Machine-learning estimates, not calculations

estimated r²SCAN+rVV10 gives a cubic TmMg (100)/delafossite CuCrO2 (1-102) stack (remark: this method failed a lab check: work of separation) a work of separation of 2.5 J/m2.
estimated r²SCAN+rVV10 gives a hexagonal Ru7B3 (11-20)/cubic antiperovskite Ca3PN (110) stack (remark: this method failed a lab check: work of separation) a work of separation of 2.6 J/m2.
estimated r²SCAN+rVV10 predicts that Sr (111) in contact with Pd2Si (11−21) (remark: this method has passed no lab check, and failed one on pairs that react) has a work of separation of 2.1 J/m2.
estimated r²SCAN+rVV10 gives R-3m CsICl2(10-11) on P4/nmm LiOH(001) a work of separation of 0.2 J/m2.
estimated r²SCAN+rVV10 predicts that Pm-3n Mo3Ga(110) on P4/mbm Mo3B2(201) has a work of separation of 4.8 J/m2.
estimated r²SCAN+rVV10 gives a monoclinic Pd5B2 (100)/perovskite YScO3 (110) stack (remark: this method failed a lab check: work of separation) a work of separation of 1.5 J/m2.
estimated r²SCAN+rVV10 predicts that an orthorhombic Nb2C (100)/γ′-Cu3Al (100) stack has a work of separation of 3.1 J/m2.
estimated r²SCAN+rVV10 gives a cubic Ge (100)/defect chalcopyrite ZnAl2Te4 (100) stack a work of separation of 0.9 J/m2.
estimated r²SCAN+rVV10 gives a hexagonal Zr5Si3 (0001)/AlB2-type YSi2 (11-20) stack a work of separation of 2.8 J/m2.
estimated r²SCAN+rVV10 gives a hexagonal MnSb (10-11)/monoclinic MgV2O6 (001) stack (remark: this method failed a lab check: work of separation) a work of separation of 0.9 J/m2.
estimated r²SCAN+rVV10 gives a cubic PtSn2 (111)/hexagonal BN (0001) stack (remark: this method failed a lab check: work of separation) a work of separation of 0.3 J/m2.
estimated r²SCAN+rVV10 predicts that a scheelite-type SrZnF4 (001)/orthorhombic Sb2S3 (100) stack has a work of separation of 0.3 J/m2.
estimated r²SCAN+rVV10 predicts that P6/mmm SrAg5(10-10) on P42/mnm MgF2(101) (remark: this method failed a lab check: work of separation) has a work of separation of 0.9 J/m2.
estimated r²SCAN+rVV10 predicts that Sn(100) on MgAl2O4(001) (spinel structure) (remark: this method failed a lab check: a work of adhesion's change between two substrates) has a work of separation of 0.5 J/m2.
estimated r²SCAN+rVV10 gives a NiAs-type RhTe (10-10)/hexagonal Hf (10-11) stack a work of separation of 3.5 J/m2.
estimated r²SCAN+rVV10 gives a tetragonal Sn (101)/rhombohedral HgIn (11-20) stack a work of separation of 1 J/m2.